Surrogate-model predictions

RuAl(100) grown on MoO₃(100) by ML-predicted r²SCAN+rVV10 (remark: this method failed a lab check: work of separation) -> work of separation 2 J/m^2
Ti₃AlC(110) grown on Ir₃Ge₇(110) by ML-predicted r²SCAN+rVV10 -> work of separation 4 J/m^2
Hf₂N₂S(011̄1) grown on SnO(001) by ML-predicted r²SCAN+rVV10 -> work of separation 0.3 J/m^2
cubic NbN(100) grown on Re(101̄0) by ML-predicted r²SCAN+rVV10 -> work of separation 3.4 J/m^2
ZrNi₃(101̄0) grown on LaS(100) by ML-predicted r²SCAN+rVV10 -> work of separation 2.4 J/m^2
Sm(0001) grown on Cs₂SnCl₆(111) by ML-predicted r²SCAN+rVV10 (remark: this method failed a lab check: work of separation) -> work of separation 1.5 J/m^2
SiO₂(100) [P4₁2₁2] grown on BAs(110) by ML-predicted r²SCAN+rVV10 -> work of separation 2.3 J/m^2
Sb₂S₃(101) grown on Si(110) by ML-predicted r²SCAN+rVV10 -> work of separation 1.3 J/m^2
SnS₂(0001) grown on SrCuAs(0001) by ML-predicted r²SCAN+rVV10 -> work of separation 1 J/m^2
Pm-3m YPt3(100) on I41/amd Sn(110) by ML-predicted r²SCAN+rVV10 -> work of separation 3.4 J/m^2
Rh(001)/B-terminated MoB₂(0001) interface by ML-predicted r²SCAN+rVV10 (remark: this method has passed no lab check, and failed one on pairs that react) -> work of separation 5.1 J/m^2
Pa-3 PdSb2(111) on P63/mmc C(0001) by ML-predicted r²SCAN+rVV10 -> work of separation 0.6 J/m^2